Rough figures, taken from calculations and perturbed at random.

Result for a complex of strontium on the hafnium site and strontium on the hafnium site in ordered Hf0.5Zr0.5O2 (No. 7, modeled as an ordered alloy) (remark: the host may rearrange around Sr_Hf–Sr_Hf(0)), approximate HSE level, metastable transition level above valence band (0/-1): 1.42 eV.
Based on approximate r²SCAN, the metastable transition level above valence band (0/-1) for a complex of hydrogen in an interstitial position and silicon on the hafnium site in ordered Hf0.5Zr0.5O2 (No. 7, modeled as an ordered alloy) is estimated at 1.7 eV.
For reference, the approximate HSE metastable transition level above valence band (+1/0) for Ga on Mg's site in MgO (Fm-3m) is about 5.63 eV.
Method: approximate r²SCAN; property: metastable transition level above valence band (+1/0); structure: a complex of tantalum on the hafnium site and fluorine on the oxygen site in ordered Hf0.5Zr0.5O2 (No. 7, modeled as an ordered alloy); value: about 3.6 eV.
For a system consisting of a complex of tungsten on the hafnium site and carbon on the oxygen site in ordered Hf0.5Zr0.5O2 (No. 7, modeled as an ordered alloy) (remark: some electrons of C_O–W_Hf(-4) may be the host's own), the approximate r²SCAN metastable transition level above valence band (-3/-4) is about 3.7 eV.
For a system consisting of a complex of a phosphorus vacancy and cadmium on the gallium site in gallium(III) phosphide (GaP), the approximate r²SCAN metastable transition level above valence band (+1/0) is -0.03 eV.
Q: What is the approximate HSE metastable transition level above valence band (0/-1) for a complex of beryllium on the aluminum site and beryllium on the aluminum site in aluminium nitride (AlN)? A: about 0.5 eV.
